Estimated by a model fitted to DFT

BaAg5(10-10) on a Ti2AlN(10-10) substrate
functional: ML-r²SCAN+rVV10
work of separation per unit area: 1.5 J m⁻²

Pd(001) on TiAl-ended Ti3AlN(111) (antiperovskite structure)
functional: ML-r²SCAN+rVV10
remark: this method has passed no lab check, and failed one on pairs that react
interface separation energy: 5.22 J m⁻²

Al(100) on a Cr5B3(001) substrate
functional: ML-r²SCAN+rVV10
work of separation per unit area: 5.08 J m⁻²

Ce(111) on PdCoO2(01−12) (delafossite structure)
functional: ML-r²SCAN+rVV10
remark: this method has passed no lab check, and failed one on pairs that react
interface separation energy: 3.45 J m⁻²

Nb4O5(100) on a RbSmSe2(10-14) substrate
functional: ML-r²SCAN+rVV10
remark: this method failed a lab check: work of separation
work of separation per unit area: 1.53 J m⁻²

PdSi(011) covered by Pt3Sn(111)
functional: ML-r²SCAN+rVV10
remark: this method has passed no lab check, and failed one on pairs that react
interface separation energy: 2.97 J m⁻²

tetragonal YSi2(001) on a LaCu2(10-11) substrate
functional: ML-r²SCAN+rVV10
work of separation per unit area: 2.55 J m⁻²

YZn(110) on a Ni3Sn4(001) substrate
functional: ML-r²SCAN+rVV10
work of separation per unit area: 2.42 J m⁻²

Al(001) on B-ended NbB2(0001) (aluminium diboride structure)
functional: ML-r²SCAN+rVV10
remark: this method has passed no lab check, and failed one on pairs that react
interface separation energy: 2.75 J m⁻²

B-terminated MoB2(0001) covered by Nb(110)
functional: ML-r²SCAN+rVV10
remark: this method has passed no lab check, and failed one on pairs that react
interface separation energy: 5.76 J m⁻²

WB(112) covered by Ba(110)
functional: ML-r²SCAN+rVV10
remark: this method has passed no lab check, and failed one on pairs that react
interface separation energy: 2.09 J m⁻²

Ca2Ta2O7(100) on a MgSiN2(010) substrate
functional: ML-r²SCAN+rVV10
work of separation per unit area: 1.49 J m⁻²